To the reader: each result here is what a machine-learned model estimates the named functional would give, not a calculation or measurement. Some random noise has been added.

With the estimated DFT (r2SCAN) functional, the segregation energy per atom (most stable interface position minus a position inside the semiconductor) for fluorine at an interstitial site located at the Ge(001)/YSb boundary (remark: an idealized interface) works out to about -2.9 eV.
System: one vanadium atom in an interstitial position where MoN meets Si(110) (remark: an idealized interface); functional: estimated DFT (r2SCAN); interfacial dopant segregation energy: -1.40 eV.
As for an overlayer of Ag(001) on WO₂(111) with hydrogen at a dose of 9.1e14 cm^-2 at the buried interface (remark: this method has passed no lab check, and failed one on pairs that react), the relaxed work of adhesion with estimated r2SCAN+rVV10 comes out at 0.8 J/m^2.
Here the binding energy (positive if they attract) (between neutral defects) for interstitial Cu next to interstitial Sc in cubic BAs (F-43m) is given by estimated hybrid DFT (HSE06) as about 0.73 eV.
We consider Sn(100) on CoSi(110) with 1.4e15 oxygen atoms per square centimetre where the two meet (remark: this method has passed no lab check, and failed one on pairs that react), for which the estimated r2SCAN+rVV10 relaxed adhesion energy (work per area to split the interface, minimized over which surface keeps the impurity) is 1.6 J/m^2.
Question: For an extra scandium atom between lattice sites trapped by a vacancy with one Mg on neighbouring lattice sites in Si, what is the capture energy (drop in energy on adding one neutral interstitial to the neutral cluster) in estimated hybrid DFT (HSE06)? Answer: 3.4 eV.
Evaluating the binding energy for neutral defects (positive means attraction) for the As_La-P_O associate in hexagonal lanthana (P-3m1, No. 164) with estimated hybrid DFT (HSE06) gives 3.5 eV.
Estimated hybrid DFT (HSE06) | the Y-Pd pair (Y_Si–Pd_i) in diamond cubic Si | binding energy Eb (neutral defects, positive = bound) | about 2.1 eV
Question: For the Si-Mo pair (Si(C)–Mo(i)) in diamond (C), what is the binding energy (neutral pair from neutral constituents, positive means attraction) in estimated hybrid DFT (HSE06)? Answer: -0.3 eV.
[estimated DFT (r2SCAN)] The bulk-to-interface transfer energy (dopant energy at the best interface site minus that in the semiconductor) for tellurium at a site normally held by Si where Ir₂Si meets Si(111) (remark: an idealized interface) is -1.5 eV.
Modelling bismuth on a host lattice site at the interface of SiGe(001) with an overlayer of IrSi (remark: an idealized interface) with estimated DFT (r2SCAN), one finds that the bulk-to-interface transfer energy (dopant energy at the best interface site minus that in the semiconductor) is -0.7 eV.
Question: For W(110) bonded to MoSi₂(101) with 4.3 atoms of sulfur per square nanometre in between (remark: this method has passed no lab check, and failed one on pairs that react), what is the relaxed film-substrate work of separation in estimated r2SCAN+rVV10? Answer: 2.2 J/m^2.
